Compound, Space group, Functional, Shear modulus [GPa]
thallium tetracyanoborate, I4₁/a, ML-r2SCAN, 4.74
Ga₂C₄As₂N₂H₁₆Se₇, C2/c, ML-r2SCAN+rVV10, 7.0
Fr2 La1 Rb1 Te3, Pnma, ML-r2SCAN+rVV10, 5.9
O14 Sb1 Sc3 Si2 Sr3, Fmm2, ML-r2SCAN+U, 60
Al4 La1 Zn2, Cmmm, ML-PBEsol, 38.6
Ca2 Se4 Sr1 Y1, Cm, ML-r2SCAN+rVV10, 37.1
Ca2 Ga1, Pnma, ML-r2SCAN, 16.1
Be1 Cd3 S4, I-42m, ML-r2SCAN+rVV10, 23.9